Surrogate-model predictions for possibly hypothetical materials:

CdTe6Pt4S20 (I4/mcm, #140), point defect Cd_S | ML-DFT-HSE06 (remark: further charges may be stable) | transition level above valence band (+1/0): 0.89 eV
a-Ge12As12Se76 | an ML model of a learned potential | density: 4.06 g/cm³